Surrogate-model predictions

Within surrogate HSE06, the Na–Zn complex (Na_{Ga}–Zn_{Ga}) in GaN is found to have a binding energy (Na_{Ga}²⁻ + Zn_{Ga}⁻ ⇌ (Na_{Ga}–Zn_{Ga})³⁻, isolated defects minus complex) of -0.97 eV.
Within surrogate HSE06, Zn on Si's site next to interstitial vanadium (V, which isn't a vacancy) in diamond cubic Si [Fd-3m] is found to have a binding energy (Fermi level at the conduction band minimum, isolated defects minus complex) of 1.27 eV.
Within ML-HSE06, the B–C complex (B_{Hf}–C_{O}) in m-HfO₂ is found to have a binding energy (Fermi level at the conduction band minimum, isolated defects minus complex) of -0.08 eV.
Te on O's site next to Zr on O's site in monoclinic ZrO2 [P21/c] was studied in ML-HSE06, where its binding energy (Te_{O}²⁺ + Zr_{O}⁶⁺ ⇌ (Te_{O}–Zr_{O})⁸⁺, isolated defects minus complex) equals -0.21 eV.